ML-r²SCAN predicts that Mn3Cd2SiRh2 in I4/mmm, #139 has an elastic modulus of 135 GPa.
ML-r²SCAN gives Sr7CaSnGe3 (strontium calcium tin germanide) in Pnma, #62 an electronic polarisability of 69 Å³ per formula unit.
ML-r2SCAN + spin-orbit coupling predicts that KLaW2O8 (potassium lanthanum tungstate) in P-3m1, #164 has a CB spin-splitting coefficient α of 0.0000 eV Å.
ML-r2SCAN+rVV10 with HSE06 band edges predicts that the fcc Au(111)/orthorhombic Bi2SiO5(100) interface (remark: this method failed a lab check) has a Schottky barrier height for holes of 2.79 eV.
ML-r²SCAN gives HgAsP in I212121 a constant-volume specific heat capacity at 298 K of 0.221 kJ/(kg K).
ML-r²SCAN gives CdGe(BO3)2 in R-3, #148 an effective hole mass parallel to the ab plane of 1.81 m_e.
ML-r²SCAN gives Rh3CuSc2Sb2Br12 in P42/n a V/N of 27.9 Å³ per atom.
ML-r²SCAN gives CeNi10As in Pmmm a cohesion energy calculated with SO coupling of 4.56 eV/atom.
ML-r²SCAN predicts that Pt2InSeO8 in Cmmm (remark: probably metallic, and in good metals electrons carry most of the heat) has a lower limit of lattice thermal conductivity of 1.30 W m-1 K-1.
ML-r2SCAN+rVV10 gives intermetallic In2MgCu2 in R-3m, #166 a r.m.s. Fermi speed of 11.6 ×10⁵ m/s.
ML-r2SCAN+U gives Ac3Ni2MnO9 (actinium nickel manganese oxide) in P-3m1, #164 a F_vib(298 K) of 21 meV atom⁻¹.
ML-r²SCAN predicts that Ta2IrSi in Immm has a N(E_F) of 0.535 per eV per atom.